These calculated values have been blurred a little, so none is exact

[approximate DFT-r2SCAN] CoSi2 in Fm-3m, Pd migration by the vacancy mechanism, fluorite-type, on Co's site, paired with a vacancy of Co: migration barrier (in all three dimensions) = 2.57 eV
[approximate DFT-r2SCAN] β-silicon nitride, diffusion of interstitial Fe, q = +1, unpaired electrons: 3: migration barrier (along [0 0 1]) = 1.08 eV